Estimates, from a fitted model

Columns: ML-estimated formation energy [eV/atom]; ML-estimated incompressibility [gigapascals]; ML-estimated thermal conductivity [W/(m K)]; ML-estimated volume per atom [Å³]; ML-estimated rigidity [GPa]
HfRb2Cl6 (Fm-3m, No. 225): -2.30 14.5 0.88 29.1 8.0
Nb2Ge3I10Br6: -0.56 12.4 0.55 35.9 7.4
CaKAs: -0.99 28.7 2.29 32.0 14.3
Rh5Nb: -0.32 260 45.2 14.28 129
ScC: -0.71 158 20.6 12.55 100
Al0.001Si0.999: -0.08 97 112 20.1 65
TiTlNi2: -0.18 141 9.1 14.44 38.8
HfSiNi2: -0.75 179 10.8 13.39 77